compound; symmetry; theory; transverse elastic wave velocity v_t [km s⁻¹]
Y₃Ru₂Re₄; C2/m, no. 12; ML-r2SCAN; 2.1
IrPt2Sn6; P-3m1; ML-r2SCAN; 1.7
Rh2MgTeO8; Cmmm; ML-r2SCAN+U; 3.8
Y₈IrGa₃; R3̄m, no. 166; ML-r2SCAN; 2.2
Re₃Ru₂OsB₉; P6̄2m, no. 189; ML-r2SCAN; 4.4
Dy₁₈HoIn₃S₁₄; Cmcm, no. 63; ML-r2SCAN; 2.5
CrZr₃S₆; R3̄, no. 148; ML-r2SCAN; 3.2
Na2CeCoF8; P2/m; ML-r2SCAN+U; 2.4